Estimated by a model fitted to DFT

sinoite (Si$_{2}$N$_{2}$O), Sn–Cu defect pair (Sn$_{Si}$–Cu$_{Si}$); surrogate HSE; pair binding energy (Cu$_{Si}$′′′ + Sn$_{Si}^{×}$ -> (Cu$_{Si}$–Sn$_{Si}$)′′′, > 0 is attractive): 0.22 eV
AlN, K–I defect pair (K$_{i}$–I$_{N}$); ML-HSE; pair binding energy (neutral pair from neutral constituents, > 0 is attractive): 0.78 eV
InGaZnO$_{4}$ [P2/m], Si–Li defect pair (Si$_{Ga}$–Li$_{In}$), chemically ordered alloy; estimated HSE; pair binding energy (Li$_{In}^{×}$ + Si$_{Ga}^{•}$ -> (Li$_{In}$–Si$_{Ga}$)$^{•}$, > 0 is attractive): 0.26 eV
HfZrO$_{4}$ [Pc], Zn–Ta defect pair (Zn$_{Zr}$–Ta$_{Hf}$), chemically ordered alloy; surrogate HSE; pair binding energy (Fermi level at the conduction band minimum, > 0 is attractive): -0.79 eV
beta-Si$_{3}$N$_{4}$ [P6$_{3}$/m], C–As defect pair (C$_{Si}$–As$_{Si}$); ML-estimated HSE; pair binding energy (As$_{Si}$′ + C$_{Si}^{×}$ -> (As$_{Si}$–C$_{Si}$)′, > 0 is attractive): 0.99 eV
CdTe, P–Cu defect pair (P$_{Te}$–Cu$_{Cd}$); ML-estimated HSE; pair binding energy (Cu$_{Cd}^{×}$ + P$_{Te}$′ -> (Cu$_{Cd}$–P$_{Te}$)′, > 0 is attractive): 0.04 eV
hafnon (HfSiO$_{4}$), N–Fe defect pair (N$_{O}$–Fe$_{Hf}$); estimated HSE; pair binding energy (Fermi level in the middle of the gap, > 0 is attractive): -0.18 eV
cubic Y2O3 [Ia-3], Mo on Y's site next to interstitial H; ML-predicted HSE; pair binding energy (neutral pair from neutral constituents, > 0 is attractive): 2.96 eV
HfO$_{2}$ [Pca2$_{1}$], Ni–vacancy defect pair (Ni$_{i}$–V$_{O}$); surrogate HSE; pair binding energy (V$_{O}^{••}$ + Ni$_{i}^{••}$ -> (V$_{O}$–Ni$_{i}$)$^{••••}$, > 0 is attractive): -0.21 eV
α-quartz GeO$_{2}$, C–B defect pair (C$_{Ge}$–B$_{Ge}$); ML-estimated HSE; pair binding energy (B$_{Ge}^{×}$ + C$_{Ge}^{•}$ -> (B$_{Ge}$–C$_{Ge}$)$^{•}$, > 0 is attractive): 1.08 eV
cubic BAs, Co–As defect pair (Co$_{i}$–As$_{B}$); ML-predicted HSE; pair binding energy (As$_{B}^{×}$ + Co$_{i}^{•}$ -> (As$_{B}$–Co$_{i}$)$^{•}$, > 0 is attractive): 0.48 eV
diamond cubic Si [Fd-3m], F on Si's site next to interstitial Na; ML-predicted HSE; pair binding energy (F$_{Si}$′ + Na$_{i}^{•}$ + e⁻ -> (F$_{Si}$–Na$_{i}$)′, > 0 is attractive): 1.43 eV
2H-WS$_{2}$ [P6$_{3}$/mmc], Be–Be defect pair (Be$_{i}$–Be$_{i}$); surrogate HSE; pair binding energy (neutral pair from neutral constituents, > 0 is attractive): 0.03 eV
zircon (ZrSiO$_{4}$), Ta–F defect pair (Ta$_{Zr}$–F$_{O}$); ML-HSE; pair binding energy (neutral pair from neutral constituents, > 0 is attractive): 1.04 eV
GaN, Mn–Zn defect pair (Mn$_{i}$–Zn$_{Ga}$); estimated HSE; pair binding energy (Fermi level at the conduction band minimum, > 0 is attractive): 0.37 eV
monoclinic ZrO$_{2}$ [P2$_{1}$/c], Sc–Mn defect pair (Sc$_{Zr}$–Mn$_{Zr}$); surrogate HSE; pair binding energy (Mn$_{Zr}^{×}$ + Sc$_{Zr}$′ -> (Mn$_{Zr}$–Sc$_{Zr}$)′, > 0 is attractive): 0.08 eV
4H-SiC, Sn–Ga defect pair (Sn$_{C}$–Ga$_{C}$); surrogate HSE; pair binding energy (Ga$_{C}^{×}$ + Sn$_{C}^{×}$ -> (Ga$_{C}$–Sn$_{C}$)$^{×}$, > 0 is attractive): 0.39 eV
wurtzite ZnO [P63mc], Ba on Zn's site next to interstitial F; ML-predicted HSE; pair binding energy (Ba$_{Zn}^{×}$ + F$_{i}$′ -> (Ba$_{Zn}$–F$_{i}$)′, > 0 is attractive): 0.64 eV
AlAs, Cr–vacancy defect pair (Cr$_{i}$–V$_{Al}$); ML-predicted HSE; pair binding energy (Fermi level in the middle of the gap, > 0 is attractive): 2.45 eV
diamond-cubic Ge [Fd-3m], Cl on Ge's site next to interstitial Ni; ML-estimated HSE; pair binding energy (Cl$_{Ge}^{×}$ + Ni$_{i}^{×}$ -> (Cl$_{Ge}$–Ni$_{i}$)$^{×}$, > 0 is attractive): 0.61 eV
fluorite CaF$_{2}$, S–P defect pair (S$_{F}$–P$_{F}$); ML-HSE; pair binding energy (P$_{F}^{•}$ + S$_{F}^{•}$ -> (P$_{F}$–S$_{F}$)$^{••}$, > 0 is attractive): 3.58 eV
A-type La$_{2}$O$_{3}$, Li–Nb defect pair (Li$_{i}$–Nb$_{La}$); surrogate HSE; pair binding energy (Nb$_{La}$′′ + Li$_{i}^{×}$ -> (Nb$_{La}$–Li$_{i}$)′′, > 0 is attractive): 0.68 eV
low quartz (SiO$_{2}$), vacancy–Sr defect pair (V$_{O}$–Sr$_{Si}$); estimated HSE; pair binding energy (Sr$_{Si}$′ + V$_{O}^{••}$ -> (Sr$_{Si}$–V$_{O}$)$^{•}$, > 0 is attractive): 5.56 eV
alpha-Al$_{2}$O$_{3}$, W–Sn defect pair (W$_{Al}$–Sn$_{Al}$); surrogate HSE; pair binding energy (Sn$_{Al}$′ + W$_{Al}^{×}$ -> (Sn$_{Al}$–W$_{Al}$)′, > 0 is attractive): 0.79 eV